Estimated by a model fitted to DFT

Calculations on Lu(Hf)–Cu(Hf) in monoclinic HfO2 with ML-HSE06 yield a binding energy (positive if they attract) (Cu_Hf(-3) + Lu_Hf(-1) → Cu_Hf–Lu_Hf(-4)) of -0.43 eV.